| formula | functional | remark | barrier height ΦBn [eV] |
|---|---|---|---|
| PrHg(110)/GeSe(100) contact | ML-r2SCAN+rVV10 with HSE06 band edges | this method failed a lab check; 4f levels left out | 0.4 |
| TaNi2(110)/Rb2Te(111) contact | ML-r2SCAN+rVV10 with HSE06 band edges | this method failed a lab check | 0.2 |
| ScB2(10-11)/SmSF(001) contact | ML-r2SCAN+rVV10 with HSE06 band edges | this method failed a lab check; 4f levels left out | -0.3 |
| Ta(110)/MgCl2(0001) contact | ML-r2SCAN+rVV10 with HSE06 band edges | this method failed a lab check | 2.0 |